Q: What does ML-r2SCAN+rVV10 give for amorphous Ta87Mo7Hf6 oxide (remark: a learned potential made the glass)?
A: The modulus of elasticity in tension is 91 GPa.

Q: What does ML-r2SCAN+rVV10 give for amorphous Zn44Sr35Hf14In7 oxide (remark: a learned potential made the glass)?
A: The modulus of elasticity in tension is 77 GPa.

Q: What does ML-r²SCAN give for amorphous cobalt-iron-boron (67 at.% Co, 14 at.% Fe and 19 at.% B) (remark: a learned potential made the glass; the modulus is about 15% above a fully relaxed glass's)?
A: The modulus of elasticity in tension is 177 GPa.

Q: What does ML-r2SCAN+rVV10 give for amorphous Si65H35 at 2.066 g/cm³ (remark: a learned potential made the glass)?
A: The modulus of elasticity in tension is 75 GPa.

Q: What does ML-r2SCAN+rVV10 give for amorphous gallium-germanium-selenium (15 at.% Ga, 33 at.% Ge and 52 at.% Se) (remark: a learned potential made the glass)?
A: The modulus of elasticity in tension is 33.3 GPa.

Task: estimate the ML-r²SCAN result for amorphous Co82B13Ag5 (remark: a learned potential made the glass; the modulus is about 15% above a fully relaxed glass's).
Answer: modulus of elasticity in tension 150 GPa

Task: estimate the ML-r2SCAN+rVV10 result for amorphous Hf24.7Zr6.4Ti1.4Sr1.4O66.2 (remark: a learned potential made the glass).
Answer: modulus of elasticity in tension 141 GPa

Task: estimate the ML-r2SCAN+rVV10 result for amorphous Ti14.2Al10.2Bi8.6Si6.3O43.7N17 (remark: a learned potential made the glass).
Answer: modulus of elasticity in tension 116 GPa